formula; space group; system; method; remark; result
calcium pyroniobate; P-1, No. 2; -; ML-DFT (r2SCAN); -; average electron effective mass 7.3 m0
lead zinc sulfide PbZn5S6; C2/m, No. 12; -; ML-r2SCAN+rVV10; -; average electron effective mass 0.42 m0
Cr-Fe-Mn compound Cr3Fe2Mn; P4/mmm, No. 123; -; ML-DFT (r2SCAN); -; plasma frequency 3.47 eV
CuPd(110) coating on ScB2(10−11) (aluminium diboride structure); -; -; ML-r2SCAN+rVV10; this method failed a lab check; ideal work of separation 3.53 J m-2
potassium gold selenide KAuSe; Cmcm, No. 63; antimony replacing selenium; ML-hybrid DFT (HSE06); further charges may be stable; (-/0) acceptor level above the valence band 1.47 eV
amorphous Ge40Mo31K29 oxide; -; -; ML-r2SCAN+rVV10; a learned potential made the glass; elastic modulus 33.0 GPa
Ba6CdZr(BO3)6; R-3, No. 148; T/K = 300; ML-DFT (r2SCAN); -; isotope-pure lattice thermal conductivity (LTC) 1.57 W/m-K
BaGeSe3; P2_1/c, No. 14; -; ML-r2SCAN+rVV10; -; average electron effective mass 0.94 m0
copper manganese tungsten selenide CuMnWSe4; Imma, No. 74; (011)-oriented surface; ML-DFT (r2SCAN); -; surface energy per unit area 0.41 J m-2
La-Ni-Ti compound LaNi4Ti3; P4/mmm, No. 123; -; ML-DFT-PBEsol; -; K_0 121 GPa
BaSnO3/KTaO3 heterostructure, strained to SrSn0.5Ti0.5O3 (001); -; -; an ML model of a dielectric-dependent hybrid + SOC; this method failed a lab check; electron barrier from the first layer into the second layer 0.46 eV
MgSnN2; Pna21; N vacancy; ML-r2SCAN with HSE06 band edges; further charges may be stable; (-/0) acceptor level above the valence band 2.48 eV